cubic CrN(100)/tetragonal SnS$_2$(100) heterostructure
functional: ML-r²SCAN+rVV10 with HSE06 band edges
valence band offset (CrN relative to SnS$_2$): 1.04 eV

amorphous Nb$_2$O$_5$-doped HfO$_2$ (22.7 mol% Nb$_2$O$_5$)
functional: ML-r²SCAN+rVV10
remark: a learned potential made the glass
mass density: 7.41 g/cc